Surrogate-model predictions

crystal  theory  remark  work of separation [J/m²]
cubic Ca3SnO(110) covered by trigonal SiO2(10-11)  ML-estimated r2SCAN+rVV10  -  2.8
Pm-3m BaZrO3(110) on Fm-3m RbBr(110)  ML-estimated r2SCAN+rVV10  -  0.5
cubic TiRu(111) covered by hexagonal Y5Ge3(0001)  ML-estimated r2SCAN+rVV10  -  3.5
P63/mmc Mg(0001) on Cmcm NiB(111)  ML-estimated r2SCAN+rVV10  -  2.1
Cmcm NiB(111) on I-42d AgAlS2(101)  ML-estimated r2SCAN+rVV10  this method failed a lab check: work of separation  1.1
tetragonal Mo5Si3(100) covered by hexagonal Ho(10-11)  ML-estimated r2SCAN+rVV10  -  3.5
orthorhombic Ag3Sn(100) covered by cubic TiC(100)  ML-estimated r2SCAN+rVV10  -  1.5
P4/mmm TiAl(110) on Pm-3m LaZn(110)  ML-estimated r2SCAN+rVV10  -  2.2
rhombohedral CsGeI3(11-20) covered by orthorhombic SiSe2(010)  ML-estimated r2SCAN+rVV10  -  0.2
orthorhombic Cu2HgSiS4(010) covered by rhombohedral RbPrSe2(0001)  ML-estimated r2SCAN+rVV10  -  0.3
Co(0001) on LaInO3(001) (orthorhombic perovskite structure)  ML-estimated r2SCAN+rVV10  this method failed a lab check: a work of adhesion's change between two substrates  1.8
orthorhombic YSi(001) covered by hexagonal YSi2(11-20)  ML-estimated r2SCAN+rVV10  -  1.5
tetragonal MgSb2O6(100) covered by cubic PaAs(100)  ML-estimated r2SCAN+rVV10  this method failed a lab check: work of separation  4.1
C2/m Al2O3(100) on Cmc21 SrBi2Ta2O9(100)  ML-estimated r2SCAN+rVV10  -  0.8
monoclinic Cu6Sn5(100) covered by cubic YAg(110)  ML-estimated r2SCAN+rVV10  -  2.4
cubic LiBr(100) covered by cubic MgO(100)  ML-estimated r2SCAN+rVV10  -  0.3